At the ML-r2SCAN level, a neutral selenium-site vacancy (VSe) in Ag1 Ba1 Er1 Se3 in C2/m (selenium-rich environment) shows a formation energy of 2.57 eV.
According to ML-r2SCAN, N1 Sn1 Sr3 in Pm-3m has a shear modulus of 29.5 GPa.
According to ML-r2SCAN with HSE06's shift, non-crystalline 67.3Ta2O5·23HfO2·9.7Ga2O3 (remark: a learned potential made the glass; this method failed a lab check) has an estimated Tauc gap of 4.74 eV.
At the ML-r2SCAN+rVV10 level, non-crystalline As30Sb40Te30 (remark: a learned potential made the glass) shows a Young's modulus of 26.0 GPa.
According to ML-r2SCAN, Mo1 Nb7 O24 Pb8 in I-4m2 (remark: without LO-TO splitting) has a highest zone-center phonon frequency of 820 cm-1.
According to ML-r2SCAN+rVV10 with HSE06 band edges, potassium bromide (100)/scandium vanadate (100) has a valence offset (film less substrate) of 1.34 eV.
At the ML-r2SCAN level, a neutral platinum-site vacancy (VPt) in Ca1 Ga1 Pt1 Sn1 in C2/m (platinum-rich environment) shows a formation energy of 2.53 eV.
According to ML-r2SCAN, In3 P1 S3 in Cm has an electronic permittivity by r2SCAN of 6.41.